Machine-learning estimates, not calculations

tetragonal Mo2B (101) grown on cubic Au (111) was studied in surrogate r²SCAN+rVV10, where its work of separation equals 3.28 J/m².
hexagonal TaGe2 (0001) grown on orthorhombic TaNi3 (100) was studied in surrogate r²SCAN+rVV10, where its work of separation equals 4.19 J/m².
hexagonal ZrB2 (0001) grown on cubic CdTe (111)B was studied in surrogate r²SCAN+rVV10 (remark: this method failed a lab check: work of separation), where its work of separation equals 2.54 J/m².
hexagonal Tm (10-11) grown on hexagonal Os (10-11) was studied in surrogate r²SCAN+rVV10, where its work of separation equals 4.56 J/m².